Estimated by a model fitted to DFT

{"compound": "Ti3Al (0001) on top of NaBiO3 (0001)", "method": "surrogate r2SCAN+rVV10", "remark": "this method failed a lab check: work of separation", "work of separation W_sep [J/m^2]": 7.3}